Properties predicted by machine learning for materials that may not exist (not simulated directly):

## a-Cr (3.219 g/cm3)
ML-r²SCAN+rVV10 results
remark: a learned potential made the glass
Young's modulus: 330 GPa

## amorphous Al69B23Ge8 oxide
ML-r²SCAN+rVV10 results
remark: a learned potential made the glass
Young's modulus: 129 GPa

## melt-quenched amorphous Hf0.75La0.16Zr0.09O1.57N0.23
ML-r²SCAN+rVV10 results
remark: a learned potential made the glass
Young's modulus: 135 GPa

## melt-quenched amorphous Ge46Te21As20Se13
ML-r²SCAN+rVV10 results
remark: a learned potential made the glass
Young's modulus: 35.0 GPa

## melt-quenched amorphous Al2O3/SnO2/Ga2O3-doped ZnO (9.2 mol% Al2O3, 8.1 mol% SnO2 and 6.4 mol% Ga2O3)
ML-r²SCAN+rVV10 results
remark: a learned potential made the glass
Young's modulus: 103 GPa

## melt-quenched amorphous B48Fe29Co15La8
ML-r2SCAN results
remark: a learned potential made the glass; the modulus is about 15% above a fully relaxed glass's
Young's modulus: 169 GPa

## melt-quenched amorphous SiO2-La2O3-Nb2O5-HfO2 (18.1 mol% HfO2, 10.8 mol% La2O3 and 9.6 mol% Nb2O5, balance SiO2)
ML-r²SCAN+rVV10 results
remark: a learned potential made the glass
Young's modulus: 74 GPa

## a-Co68Sc12Ta11Zr9
ML-r2SCAN results
remark: a learned potential made the glass; the modulus is about 15% above a fully relaxed glass's
Young's modulus: 124 GPa

## melt-quenched amorphous Hf0.92Sr0.08ON0.61
ML-r²SCAN+rVV10 results
remark: a learned potential made the glass
Young's modulus: 149 GPa

## amorphous In49Te38S13
ML-r²SCAN+rVV10 results
remark: a learned potential made the glass
Young's modulus: 32.6 GPa

## melt-quenched amorphous HfO2-TiO2-ZrO2 (45 mol% TiO2 and 4 mol% ZrO2, balance HfO2)
ML-r²SCAN+rVV10 results
remark: a learned potential made the glass
Young's modulus: 137 GPa

## melt-quenched amorphous PbO-TeO2-Bi2O3-BaO (34.4 mol% TeO2, 12.2 mol% BaO and 11.1 mol% Bi2O3, balance PbO)
ML-r²SCAN+rVV10 results
remark: a learned potential made the glass
Young's modulus: 30.3 GPa

## melt-quenched amorphous TiO2-Ta2O5-SiO2 (16.9 mol% SiO2 and 12.4 mol% Ta2O5, balance TiO2)
ML-r²SCAN+rVV10 results
remark: a learned potential made the glass
Young's modulus: 100 GPa

## melt-quenched amorphous W43P41Ca16
ML-r2SCAN results
remark: a learned potential made the glass; the modulus is about 15% above a fully relaxed glass's
Young's modulus: 121 GPa

## melt-quenched amorphous GeO2-doped In2O3 (11.3 mol% GeO2)
ML-r²SCAN+rVV10 results
remark: a learned potential made the glass
Young's modulus: 107 GPa

## a-Co73Hf27
ML-r2SCAN results
remark: a learned potential made the glass; the modulus is about 15% above a fully relaxed glass's
Young's modulus: 140 GPa